# Surrogate-model predictions for real and hypothetical materials (not calculations)

Compound & Space group & System & Theory & Remark & Result \\
\hline
Cu$_{10}$Al$_{11}$SiO$_{23}$F & Pm & - & ML-r²SCAN+U+rVV10 & - & shear modulus 67 GPa \\
Pm-3m BaZrO3(100) on C2/c VS4(11-1) & - & - & ML-r²SCAN+rVV10 with HSE06 band edges & - & valence offset (film less substrate) -0.95 eV \\
YSiHg2IF14 & P-1 & - & ML-r²SCAN and r²SCAN+rVV10 & - & static dielectric constant 7.2 \\
Ba2SiS3F2 & Pnma & - & ML-DFT (r2SCAN) & - & electron effective mass 1.29 m_e \\
NiB on top of N-terminated diamond(001) & - & - & ML-DFT (r2SCAN) & - & interface energy 3.19 J/m² \\
silicon oxide phosphate (Si$_{5}$O(PO$_{4}$)$_{6}$) & R$\bar{3}$ & point defect $\mathrm{N_{O}}$, optimal growth conditions for forming the defect & ML-r²SCAN with HSE06 band edges & further charges may be stable & formation energy with Fermi level in mid gap 1.27 eV \\
Fm-3m Pt(100) on Fm-3m CaSe(100), fit 2 & - & - & ML-r²SCAN+rVV10 & this method failed a lab check & work of separation 1.71 J/m² \\
Sr2Bi2O7 & Imma & Si on Bi's site & ML-r²SCAN with HSE06 band edges & further charges may be stable & transition level above valence band (+1/0) 0.86 eV \\
SrCa$_{3}$Pd & Pm$\bar{3}$m & - & ML-DFT (r2SCAN) & - & plasma frequency 3.33 eV \\
interface of In$_{x}$Ga$_{1-x}$Sb (x = 0.25) with InAs$_{1-x}$Sb$_{x}$ (x = 0.125), pseudomorphic on In$_{0.875}$Al$_{0.125}$As(001) & - & - & ML-HSE06+SOC & this method failed a lab check & electron barrier from the first layer into the second -0.85 eV \\
crystalline LaAl gate electrode on a-HfO$_{2}$ & - & - & ML-DFT (r2SCAN) & a learned potential made the glass & unrelaxed work of separation 2.90 J/m² \\
Hg0.125Cd0.875S0.125Te0.875/CdSe0.125Te0.875 on CdTe(110) & - & - & ML-HSE06+SOC & this method failed a lab check & electron barrier from the first layer into the second 0.20 eV \\
Cd$_{4}$OSe$_{3}$ & P$\bar{4}$3m & paired Cd-on-O and O-on-Cd antisites, charge: 0 & ML-r²SCAN+rVV10 & - & energy to exchange two nearby atoms 4.19 eV \\
K8Si3GeAs2P6 & Cc & - & ML-hybrid DFT (HSE06) & - & electronic permittivity 5.38 \\
Au(111) coating on NbO(110) & - & - & ML-r²SCAN+rVV10 & this method failed a lab check & work of separation 2.65 J/m² \\
strontium pyroarsenate (Sr$_{2}$As$_{2}$O$_{7}$) & Imma & temperature: 300 K & ML-DFT (r2SCAN) & - & isotopically pure lattice thermal conductivity 3.7 W/(m K) \\